| crystal | symmetry | case | functional | result |
|---|---|---|---|---|
| Cr2Si2O7 | C2/m | - | ML-r²SCAN | effective mass of a hole (m*h) 7.0 m_0 |
| SnInScF6 | No. 156 | - | ML-r2SCAN+rVV10 | effective mass of a hole (m*h) 3.6 m_0 |
| KNaGa2Br8 | P-1 | - | ML-r2SCAN+rVV10 | effective mass of a hole (m*h) 4.9 m_0 |
| Y2Mo3O12 | P-421m | carriers: both | ML-HSE06 with spin-orbit coupling where it matters, averaged at 300 K, over all directions | average effective mass of holes with the HSE06 hybrid functional 17.2 m_0 |
| Mg2ZrHfN4 | P2/m | - | ML-r²SCAN | effective mass of a hole (m*h) 0.77 m_0 |
| C10H16BeO14 | No. 10 | - | ML-r2SCAN+rVV10 | effective mass of a hole (m*h) 6.2 m_0 |
| ZnSrPH | No. 129 | - | ML-r²SCAN | effective mass of a hole (m*h) 0.58 m_0 |
| ReFeRbCsO6 | No. 225 | - | ML-r2SCAN+U | effective mass of a hole (m*h) 2.77 m_0 |
| MgCuO2 | No. 12 | - | ML-r2SCAN+U | effective mass of a hole (m*h) 2.84 m_0 |
| NaGdI4 | P2/c | - | ML-r²SCAN | effective mass of a hole (m*h) 1.70 m_0 |
| UI2O2 | Pm | - | ML-r2SCAN+rVV10 | effective mass of a hole (m*h) 1.02 m_0 |
| Be2ZnNa2O4 | No. 8 | - | ML-r²SCAN | effective mass of a hole (m*h) 2.51 m_0 |